The reference value for the ML-estimated highest zone-center phonon frequency of H1 La3 O8 Sb2 (space group Pbca) is 47 THz.
The reference value for the ML-estimated highest zone-center phonon frequency of Al1 Li2 Mn3 O8 (space group Fd-3m) is 20 THz.
The reference value for the ML-estimated highest zone-center phonon frequency of As1 C2 Na2 is 45 THz.
The reference value for the ML-estimated highest zone-center phonon frequency of B1 F10 P1 Sr1 is 32 THz.